Estimated by a model fitted to DFT

- bixbyite In2O3 (Ia-3), S on O's site next to a vacancy of In: estimated HSE binding energy (positive if they attract) (S_O(+2) + v_In(+1) → S_O–v_In(+3)) 5.54 eV